* YAlBi2Te6 (space group Cc): ML-DFT (r2SCAN) electronic contribution to the dielectric constant 12
* calcium zirconate (CaZrO3) (space group Pnma, No. 62), Mn_{Zr}: ML-r²SCAN with HSE06 band edges (remark: further charges may be stable) acceptor ionization energy (0/-1) 2.9 eV
* Li2ZnAl4Te8 (space group C2): ML-GW (G0W0@r²SCAN) estimated energy band gap 3.2 eV
* MoHfO4 (space group I4_1md, No. 109): ML-hybrid DFT (HSE06) ΔEf -2.7 eV/atom
* MoNi3 in contact with c-BN(001): ML-r²SCAN with HSE06 band edges (remark: this method failed a lab check) n-type Schottky barrier 3.5 eV
* MoCd7As8P8 (space group I222, No. 23): ML-DD-r²SCANH with spin-orbit coupling estimated energy band gap 0.8 eV
* single-layer platinum disulfide/AuIn2(111) interface: ML-r²SCAN+rVV10 with HSE06 band edges (remark: this method failed a lab check) n-type Schottky barrier 0.8 eV
* a-Zr0.7Nb0.3O1.31N0.56 on a SiGe3 substrate: ML-r²SCAN with hybrid band edges (remark: a learned potential made the glass; this method failed a lab check) CBO (Zr0.7Nb0.3O1.31N0.56 − SiGe3) 0.7 eV
* AgLaZnF6 (space group P3, No. 143): ML-PBE0 estimated energy band gap 6.0 eV
* Ta4Ra5O14 (space group P-3m1, No. 164), (0001) face: ML-RPBE E_ads(H) from RPBE 0.6 eV
* KZnSn (space group I4/mmm): ML-DFT (r2SCAN) K0 22 GPa
* nickel monosilicide (111) deposited on zinc metasilicate (010): ML-r²SCAN+rVV10 with HSE06 band edges (remark: this method failed a lab check) n-type Schottky barrier 1.7 eV
* CsLiCrO4 (space group P31c): ML-DFT (r2SCAN) (remark: without LO-TO splitting) highest-frequency Γ mode without LO–TO splitting 974 1/cm
* Hg4Cu8BiGe4Te15 (space group Cm, No. 8), (010) face: ML-DFT (r2SCAN) specific surface energy 0.3 J m⁻²
* LaSiBO5 (space group P3_1, No. 144), N_{O}: ML-DD-RSH-CAM (remark: further charges may be stable) donor level (+1/0) above Ev 1.7 eV
* ZrF2N2O4 (space group P-1, No. 2), (011) face: ML-r²SCAN+rVV10 ionization potential 7.7 eV
* Be(0001) on SnO(001) (litharge structure): ML-r²SCAN+rVV10 with HSE06 band edges n-type Schottky barrier -0.1 eV
* trinickel diselenide (Ni3Se2) (space group R32, No. 155): ML-DFT (r2SCAN) G-modulus 57 GPa
* HfOs in contact with gallium arsenide (001): ML-r²SCAN with HSE06 band edges (remark: this method failed a lab check) n-type Schottky barrier 0.5 eV
* amorphous Ga0.6Sc0.4O1.5 on monolayer MoSe2: ML-r²SCAN with hybrid band edges (remark: a learned potential made the glass; this method failed a lab check) CBO (Ga0.6Sc0.4O1.5 − MoSe2) 1.0 eV
* Rb2Ba3Cu2La2S10 (space group C2/m), at 300 K: ML-r²SCAN+rVV10 lattice contribution to thermal conductivity in the isotopically pure limit 1.2 W/(m·K)
* Fm-3m Cs2SnCl6(110) on I41/amd Mg2NF(001): ML-r²SCAN+rVV10 with HSE06 band edges VBO (Cs2SnCl6 − Mg2NF) -3.0 eV
* largely disordered Zn3Ir on an a-HfO2 substrate, with 7 interfacial O atoms per nm²: ML-DFT (r2SCAN) (remark: a learned potential made the glass) unrelaxed work of adhesion 3.3 J m⁻²
* Zn on In2AsP(001): ML-DFT (r2SCAN) interface energy per unit area 0.5 J m⁻²